Estimated by a model fitted to DFT

Within ML-estimated hybrid DFT (HSE06), a N(O)-Beᵢ pair in monoclinic HfO₂ (remark: shallow levels aren't counted) is found to have a trap level Et − Ev (+4/+1) of 1.02 eV.

A Si(O)-Feᵢ pair in anatase (O₂Ti) was studied in estimated hybrid DFT (HSE06) (remark: shallow levels aren't counted), where its trap depth Ec − Et (0/−1) equals 0.45 eV.

C on N's site next to Si on N's site in wurtzite GaN (P63mc) was studied in surrogate hybrid DFT (HSE06), where its Eb (positive if bound) for C(N)⁻¹ + Si(N)⁰ -> (C(N)-Si(N))⁻¹ equals 0.44 eV.

A Fe(Si)-Fᵢ pair in alpha-quartz O₂Si was studied in ML-hybrid DFT (HSE06), where its Eb (positive if bound) for Fe(Si)⁻¹ + Fᵢ⁻¹ -> (Fe(Si)-Fᵢ)⁻² equals -0.86 eV.

Within estimated hybrid DFT (HSE06), a Mg(Ga)-P(O) pair in β-Ga₂O₃ (No. 12) is found to have an Eb (positive if bound) for Mg(Ga)⁻¹ + P(O)⁻¹ -> (Mg(Ga)-P(O))⁻² of -0.89 eV.

Migration of the Al interstitial in rutile GeO₂ (No. 136) (1+ charge state) was studied in estimated hybrid DFT (HSE06), where its migration barrier equals 1.56 eV.

A Cl(F)-W(Ca) pair in CaF₂ (No. 225) was studied in surrogate hybrid DFT (HSE06), where its Eb (positive if bound) for neutral defects equals 0.86 eV.

The Re–vacancy pair moving on the Si sublattice in diamond-cubic Si (No. 227) (1+ charge state) was studied in ML-estimated hybrid DFT (HSE06), where its migration barrier equals 2.04 eV.